Estimates, from a fitted model

Columns: ML-estimated shear modulus μ [GPa]; ML-estimated total thermal conductivity [W/m·K]; ML-estimated formation enthalpy [eV per atom]; ML-estimated Debye temperature θ_D [K]; ML-estimated incompressibility [GPa]
Y$_{6}$Ho$_{2}$Ga$_{2}$Te$_{2}$O$_{13}$ = 51, 2.8, -3.31, 367, 121
Cu$_{2}$Ga$_{0.2}$Ge$_{0.8}$Se$_{3}$ = 23.2, 1.7, -0.33, 246, 53
SrMo$_{2}$ = 35.0, 21, 0.27, 237, 100
Cd2Ge = 25.9, 12, 0.01, 231, 59
Eu$_{2}$MnSb$_{2}$ = 24.2, 1.6, -0.99, 196, 37.4
Nb$_{3}$VNi$_{2}$ = 69, 10, -0.15, 353, 203
cadmium tin nitride = 55, 29, 0.06, 363, 125
Co0.2C1.8O3 = 11.6, 4.0, -1.19, 319, 21.1
Mg7Al2Si5 = 44.6, 6.0, -0.18, 526, 59
Ba0.5Mg1.9Zn0.1Si0.49Bi0.01 = 24.2, 1.1, -0.24, 309, 39.9
Mn$_{4}$Si$_{3}$C = 104, 5.7, -0.28, 626, 172
C2/m Sm2Mo2Si2C = 73, 6.1, -0.62, 350, 132
Fe$_{2.925}$Ba$_{0.0121}$Ca$_{0.0689}$Mg$_{0.069}$Y$_{1.9}$Si$_{3}$O$_{12}$ = 62, 2.9, -2.90, 544, 140
MnGa$_{4}$OTe$_{6}$ = 17.2, 1.4, -0.65, 185, 34.5
Cu2Ga0.09Ge0.91Se3 = 21.8, 1.6, -0.31, 240, 47.6
Al2Ge4Pb3O14 = 44.2, 1.9, -2.05, 366, 92